Neural-network predictions for known or invented materials:

La3O16SrV4 (space group P-4m2) was studied in ML-hybrid DFT (HSE06), where its predicted band gap equals 0.00 eV.
Pu2Ni2US4 (space group C2/m) was studied in ML-hybrid DFT (HSE06), where its predicted band gap equals 0.00 eV.
ordered ThPaCBr0.5Cl0.5 (space group Cm) was studied in ML-hybrid DFT (HSE06), where its predicted band gap equals 0.00 eV.
Be2Rb2Sb4SnZn (space group P21212) was studied in ML-hybrid DFT (HSE06), where its predicted band gap equals 0.39 eV.
Within ML-hybrid DFT (HSE06), O10Sc3YZn4 (space group P-1) is found to have a predicted band gap of 4.47 eV.
Within ML-hybrid DFT (HSE06), PtOBr2 (space group C2/c) is found to have a predicted band gap of 1.77 eV.
Within ML-hybrid DFT (HSE06), GaO7RbV2 (space group P21/c) is found to have a predicted band gap of 4.55 eV.
PtIr5S8 (space group F-43m) was studied in ML-hybrid DFT (HSE06), where its predicted band gap equals 0.00 eV.